1. Mn2Ga2Ni3Pd3 (P21/m): ML-r2SCAN largest atomic moment 3.88 μB
2. Be2Os(CO)6 (P-31m): ML-r2SCAN electron Frohlich coupling 2.32